Compound, Space group, System, Functional, Remark, Result
Ni4B3/zinc oxide (000-1) contact, -, -, ML-r2SCAN with HSE06 band edges, this method failed a lab check, electron barrier height -0.19 eV
BaBeCdSe4, I-42d, "neutral cadmium vacancy, Cd-rich", ML-r2SCAN+rVV10, -, E_form 2.27 eV
chalcopyrite-type CuPN2(101)/orthorhombic SrN6(011) heterointerface, -, -, ML-r2SCAN+rVV10 with HSE06 band edges, -, valence-band edge of the film above that of the substrate 1.26 eV
Ca4SbIr7O16, P-1, temperature: 300, ML-r²SCAN, -, "Tr(κ_L)/3 of the isotopically pure material at 300 K (BTE, r2SCAN functional) 7.4 W/m-K"